ML estimates for real and hypothetical materials

With ML-HSE06 on a learned potential's paths, we obtain for migration of the Cd vacancy in monoclinic cadmium diphosphide (C2/c) (ion charge: 2, path: the easiest) an activation barrier for hopping of 0.85 eV. Calculations on AgZn on a 3C-SiC(110) substrate with ML-r²SCAN with HSE06 band edges (remark: this method failed a lab check) yield a φ$_{Bn}$ of 0.72 eV. Calculations on an O vacancy ($\mathrm{V_{O}}$) in tetragonal Cs$_3$Re$_2$OF$_{10}$ (I4/mmm) with ML-r²SCAN with HSE06 band edges (remark: further charges may be stable) yield an ε(1+/0) − E$_v$ of 0.78 eV. Calculations on a-Ge$_{22}$Hf$_{10}$Sb$_{28}$Te$_{40}$ with ML-r²SCAN+rVV10 (remark: a learned potential made the glass) yield a volumetric mass density of 6.14 g/cc. With ML-r²SCAN, we obtain for CaIrSn2 (Cmcm) a resistivity ρ at 300 K of 21.4 micro-ohm cm. With ML-r²SCAN, we obtain for a-Ti$_{0.76}$Ta$_{0.24}$O$_{2.12}$ (remark: a learned potential made the glass) a zero-frequency dielectric constant of 27.9. Calculations on orthorhombic Ge$_6$Al$_5$ (100) (Cmmm) with ML-r²SCAN yield an E$_{surf}$ of 0.82 J m⁻². With ML-GGA-PBEsol, we obtain for tetragonal Mn-In-Ga-Ni compound Mn$_2$In$_7$GaNi$_8$ (P4/mmm) a resistivity ρ at 300 K of 13.2 micro-ohm cm.